Learned estimates of DFT results for known or invented materials:

[ML-r2SCAN+U shifted to the HSE06 gap] RbMnHP3O10 in C2: refractive index at long wavelengths = 1.61
[ML-r2SCAN+rVV10 shifted to the HSE06 gap] ScSeCl in P2_1/m: refractive index at long wavelengths = 2.37
[ML-r2SCAN shifted to the HSE06 gap] Pb2WO3F4 in Cc: refractive index at long wavelengths = 1.99
[ML-r2SCAN+U shifted to the HSE06 gap] Y2NiPtO6 in P2_1/c: refractive index at long wavelengths = 2.27
[ML-r2SCAN shifted to the HSE06 gap] Cs2LiLuF6 in Fm-3m: refractive index at long wavelengths = 1.526
[ML-r2SCAN+U shifted to the HSE06 gap] ScInFe2F10 in P2_1/c: refractive index at long wavelengths = 1.515
[ML-r2SCAN+U shifted to the HSE06 gap] YNiV2O8 in P-3m1: refractive index at long wavelengths = 2.23
[ML-r2SCAN+rVV10 shifted to the HSE06 gap] Ra4SnAs4 in P4_2/nmc: refractive index at long wavelengths = 2.93
[ML-r2SCAN shifted to the HSE06 gap] Cs3AcTa2O8 in P-3m1: refractive index at long wavelengths = 1.76
[ML-r2SCAN+rVV10 shifted to the HSE06 gap] C10H16Ga2 in P21/c: refractive index at long wavelengths = 1.76
[ML-r2SCAN shifted to the HSE06 gap] CaB2Si2Te8 in P21: refractive index at long wavelengths = 2.87
[ML-r2SCAN+rVV10 shifted to the HSE06 gap] K2NaGaSb2 in Ibam: refractive index at long wavelengths = 2.86
[ML-r2SCAN shifted to the HSE06 gap] Ca3DyRhO6 in R-3c: refractive index at long wavelengths = 2.05
[ML-r2SCAN+rVV10 shifted to the HSE06 gap] Tl2SnGeS3 in Cc: refractive index at long wavelengths = 3.04
[ML-r2SCAN shifted to the HSE06 gap] Ba3Pa2Nb2O13 in Cc: refractive index at long wavelengths = 2.08
[ML-r2SCAN+rVV10 shifted to the HSE06 gap] Sr2MgSe3 in Immm: refractive index at long wavelengths = 2.27
[ML-r2SCAN shifted to the HSE06 gap] BaAlH4Br in C2/m: refractive index at long wavelengths = 1.83
[ML-r2SCAN+rVV10 shifted to the HSE06 gap] S12H18 in R-3: refractive index at long wavelengths = 1.85
[ML-r2SCAN+rVV10 shifted to the HSE06 gap] CaYAgTe3 in P2_1/m: refractive index at long wavelengths = 2.89
[ML-r2SCAN shifted to the HSE06 gap] RbPbF3 in P4/nmm: refractive index at long wavelengths = 1.64
[ML-r2SCAN+rVV10 shifted to the HSE06 gap] Cs2Ca2NpS6 in C2/m: refractive index at long wavelengths = 2.16
[ML-r2SCAN+rVV10 shifted to the HSE06 gap] K4Cr4Te7Se in P3m1: refractive index at long wavelengths = 3.09
[ML-r2SCAN shifted to the HSE06 gap] CaZnMnN2 in P3m1: refractive index at long wavelengths = 2.79
[ML-r2SCAN+rVV10 shifted to the HSE06 gap] BeGaSiP3 in P21: refractive index at long wavelengths = 2.96